At the ML-r2SCAN+U+rVV10 level, Ta2MnCr3In2F20 (P-1) shows a valence-band separation Ev1 − Ev2 within the VBM spin channel of 0.24 eV.
At the ML-r²SCAN level, Y2NiRhIn4 (Amm2, no. 38) shows a product of resistivity and electron mean free path along the most favourable axis of 14 ×10⁻¹⁶ Ω m².
According to ML-r²SCAN, NaLi5S3 (P-1) has a r2SCAN gap without SOC of 4.0 eV.
According to ML-r2SCAN+rVV10 with HSE06 band edges, an Ag_Ba center in AgBaGaSe3 (Cc, no. 9) (remark: further charges may be stable) has a (0/−) defect level below the bottom of the conduction band of 1.7 eV.
At the ML-r²SCAN level, Mn5Co6Ru (Cmmm, no. 65) shows an interband ε2 averaged over 800–2500 nm of 36.
At the ML-r²SCAN level, Co3Pt (Pmmn) shows a product of resistivity and electron mean free path along the most favourable axis of 9 ×10⁻¹⁶ Ω m².
At the ML-r²SCAN level, Ba5Sr11Zn6In (P-4m2, no. 115) shows a wavelength at the reflectance minimum of 508 nm.
According to ML-r²SCAN, La3Tm5O12 (I2_12_12_1, no. 24) (at 300 K) has a frequency at 90% cumulative lattice thermal conductivity of 94 cm⁻¹.
At the ML-r²SCAN level, Ni6AgPt (Pmc2_1, no. 26) shows an electron spin polarisation at εF of -74 %.
According to ML-r²SCAN, Y2ZnCrO6 (P-1, no. 2) has a specific isochoric heat capacity cv at T = 298 K of 0.50 kJ/(kg K).
According to ML-r2SCAN shifted to the HSE06 gap+SOC, FrAgF2 (C2/c, no. 15) has an α_direct at λ = 589 nm of 0 per μm.
At the ML-r2SCAN+rVV10 level, Cr2Co4AsP4 (Cmm2, no. 35) shows an energy advantage of parallel spin alignment over the best alternative arrangement of -13 meV per magnetic atom.